Machine-learning estimates, not calculations

Crystal  Theory  Remark  Work of separation [J/m²]
Fd-3m SrPd2(111) on R-3c GaF3(0001)  surrogate r²SCAN+rVV10  this method failed a lab check: work of separation  1.66
Cd (0001) on a NaTaO<sub>3</sub> (010) substrate  surrogate r²SCAN+rVV10  this method failed a lab check: a work of adhesion's change between two substrates  0.45